Estimates, from a fitted model

Columns: ML-estimated Young's modulus [GPa]; ML-estimated highest Raman-active frequency [cm^-1]; ML-estimated formation enthalpy per atom [eV/atom]; ML-estimated bulk modulus [gigapascals]
Sc0.37Yb1.63Si2O7 = 190, 1000, -3.5, 150
NdTaCO = 220, 690, -1.8, 180
Mn₂Al₂CdSi₂Ge₂ = 160, 420, -0.18, 110
Fe-Pt-Cu compound FePtCu₂ = 160, 250, -0.09, 170
Ti₀.₅₄Nb₀.₀₃₃Zr₀.₁₈₇Cr₀.₂₄C = 420, 720, -0.73, 240
Hf₄TiSN₄ [Fm3̄m, #225] = 320, 600, -1.9, 230
Mo₄.₅Ir₀.₅Si₃ (molybdenum iridium silicide) = 320, 490, -0.43, 250
Rb(BaP)2 = 35, 290, -1.0, 28
Eu-Yb compound Eu₀.₂Yb₀.₈ = 24, 120, -0.07, 15
Ti2SiGe = 210, 440, -0.71, 140
BaTi₄Cu₃O₁₂ (barium titanium copper oxide) = 240, 740, -2.6, 180
Ti0.97In0.03 = 120, 240, -0.04, 100
F₂Pt₃ = 80, 380, -0.48, 130
CeFe₂PC = 200, 710, -0.68, 130
CrSiRh [Pnma] = 240, 400, -0.56, 180
Cr₂InC (chromium indium carbide) = 200, 640, -0.08, 170
As₂Sc = 140, 260, -0.9, 80
CeRh₂Ge₂ (cerium rhodium germanide) = 170, 270, -0.9, 120
OsC (osmium carbide) = 480, 630, 0.12, 370
ordered Hf₀.₈Zr₀.₂C = 430, 590, -1.1, 240
Ca3O9Sc3Tm = 190, 720, -3.7, 140
LiBH₈O₂ = 22, 3200, -0.66, 17
La₄Ni₃BC₆N₁₅ = 120, 2100, -0.68, 100
BaMn₁.₈₁Fe₀.₁₉As₂ (barium manganese iron arsenide) [I4/mmm, #139] = 73, 240, -0.8, 48
Sb₇Ir₃ = 190, 230, -0.43, 140
Cs₂ErCl₅ (cesium erbium chloride) = 20, 270, -2.5, 16
Si0.92Pt0.08 = 160, 450, -0.10, 110
Ti₂Ta₂O₁₁N₁₈ = 46, 1800, -0.79, 32
BaAlAsO₅ = 100, 990, -2.7, 75
VIr₀.₇₇₁₂C₀.₁₉₂₈ (vanadium iridium carbide) = 320, 470, -0.49, 280
Sr-Ta compound SrTa₅ [P6/mmm, #191] = 130, 200, 0.14, 120
ZrNb₄Te₅ (zirconium niobium telluride) [Fm3̄m, #225] = 100, 250, -0.62, 71